Rough figures, taken from calculations and perturbed at random

Calculations on mobile interstitial F in the +1 charge state in 4H-SiC with approximate r2SCAN yield an energy barrier for diffusion (excluding formation) (within the (0 0 1) plane) of 2.32 eV.
Calculations on the Si interstitial [+4] in crystalline InGaZnO4, with Ga and Zn ordered in rows with approximate r2SCAN (remark: In r2SCAN a form with the displaced host atom further from the guest, or the host further rearranged, lies up to 0.4 eV below the lowest compact form) yield a long-range migration barrier (along [0 1 0]) of 1.77 eV.